Output of a DFT surrogate for materials that may not exist:

ML-HSE06 gives Mg6MnN5 in P63/mcm a predicted band gap of 2.4 eV.
ML-HSE06 predicts that Ba6Hf2TaCuO13 in Cm has a predicted band gap of 3.4 eV.